Task: estimate the ML-r2SCAN+rVV10 result for the (0 1 1) CNSF$_{5}$ surface (space group Pnma).
Answer: ionization potential 8.96 eV

Q: What does ML-DFT-r2SCAN give for the (1 1 $\bar{1}$) Al$_{2}$VO$_{8}$P surface (space group C2)?
A: The ionization potential is 7.93 eV.

Q: What does ML-DFT-r2SCAN give for the (1 0 0) FeRb$_{3}$S$_{3}$ surface (space group Cmce)?
A: The ionization potential is 3.34 eV.

Q: What does ML-DFT-r2SCAN give for the (10$\bar{1}$0) ZrCdTeO$_{6}$ surface (space group P312)?
A: The ionization potential is 7.40 eV.

Task: estimate the ML-DFT-r2SCAN result for the (114) surface of Sc2Sn3N6 (space group C2/m).
Answer: ionization potential 4.86 eV

Task: estimate the ML-DFT-r2SCAN result for the (1 0 3) Dion–Jacobson Nb$_{3}$Ba$_{2}$CsO$_{10}$ surface.
Answer: ionization potential 5.59 eV

Task: estimate the ML-r2SCAN+rVV10 result for the (100) surface of CaTe (space group Fm-3m).
Answer: ionization potential 4.89 eV

Task: estimate the ML-r2SCAN+rVV10 result for the (1 3 $\bar{1}$) In$_{3}$Au$_{2}$HoO$_{6}$ surface (space group C2/m) (remark: 4f levels left out).
Answer: ionization potential 5.36 eV

Task: estimate the ML-DFT-r2SCAN result for the (10$\bar{1}$4) sodium lanthanum oxide surface (space group R$\bar{3}$m).
Answer: ionization potential 4.08 eV

Q: What does ML-DFT-r2SCAN give for the (1 1 0) double perovskite barium indium niobate surface?
A: The ionization potential is 5.81 eV.

Q: What does ML-r2SCAN+rVV10 give for the (0 0 1) SnMgRb$_{2}$Te$_{4}$ surface (space group Fddd)?
A: The ionization potential is 4.94 eV.

Task: estimate the ML-r2SCAN+rVV10 result for the (1 9 0) Be$_{5}$K$_{2}$As$_{4}$ surface (space group Cmcm).
Answer: ionization potential 3.77 eV

Q: What does ML-DFT-r2SCAN give for the (0 1 2) Cr$_{8}$O$_{21}$ surface (space group P$\bar{1}$)?
A: The ionization potential is 7.61 eV.

Q: What does ML-DFT-r2SCAN give for the (1 0 0) ThSiTeS$_{3}$ surface (space group C2)?
A: The ionization potential is 5.95 eV.

Q: What does ML-DFT-r2SCAN give for the (110) surface of Li3Cd2Be2Al3Se10 (space group I-42d)?
A: The ionization potential is 6.20 eV.

Task: estimate the ML-DFT-r2SCAN result for the (010) surface of LiSiO(OH)3 (space group Pc).
Answer: ionization potential 6.74 eV

Task: estimate the ML-DFT-r2SCAN result for the (1 1 0) HfAlGaSe$_{5}$ surface (space group I$\bar{4}$2d).
Answer: ionization potential 6.06 eV

Q: What does ML-DFT-r2SCAN give for the (0 1 1) NbNi$_{3}$O$_{6}$ surface (space group P2$_{1}$/c)?
A: The ionization potential is 5.79 eV.

Task: estimate the ML-DFT-r2SCAN result for the (102) surface of LiNbN2 (space group Pbca).
Answer: ionization potential 4.49 eV

Task: estimate the ML-r2SCAN+U result for the (1 1 0) CrCaBaF$_{7}$ surface (space group P2$_{1}$/c).
Answer: ionization potential 6.38 eV

Q: What does ML-r2SCAN+rVV10 give for the (110) surface of Hf(SO4)2 (space group Pnma)?
A: The ionization potential is 8.82 eV.

Task: estimate the ML-r2SCAN+U result for the (0 0 1) Cd$_{3}$K$_{4}$F$_{10}$ surface (space group I4/mmm).
Answer: ionization potential 6.48 eV

Task: estimate the ML-DFT-r2SCAN result for the (2 1 0) copper(II) gallate surface (space group I4$_{1}$/amd).
Answer: ionization potential 6.07 eV

Q: What does ML-DFT-r2SCAN give for the (0 1 0) OsSeS surface (space group Pca2$_{1}$)?
A: The ionization potential is 5.03 eV.